## K2Ti(BO3)2 in R-3m, no. 166
ML-r²SCAN results
K0: 93 GPa

## SrLa3ZrAl2C3 in P1, no. 1
ML-r²SCAN results
K0: 60 GPa

## K2Nb3F9 in C2/m, no. 12
ML-r²SCAN results
K0: 24 GPa

## Zr32O15P32 in P1, no. 1
ML-r²SCAN results
K0: 133 GPa

## Sc3HO2S2 in P3m1, no. 156
ML-r2SCAN+rVV10 results
K0: 127 GPa

## Ga2ThI6 in P2_1/c, no. 14
ML-r2SCAN+rVV10 results
K0: 13 GPa

## Hf2O in R-3, no. 148
ML-r²SCAN results
K0: 183 GPa

## KGa2Mo6N9 in P-6c2, no. 188
ML-r²SCAN results
K0: 216 GPa